Estimated by a model fitted to DFT

| Compound | Space group | System | Method | Remark | Result |
|---|---|---|---|---|---|
| monoclinic HfO2 | - | Hf_O-K_i complex | ML-estimated HSE06 | shallow levels aren't counted | +3/+2 transition level relative to the CBM (downward) 2.25 eV |
| monoclinic ZrO2 | P21/c | In occupying one Zr site in the first coordination shell of the Cl-on-O substitution | ML-HSE06 | shallow levels aren't counted | ε(-1/-2) measured down from the conduction band edge 0.22 eV |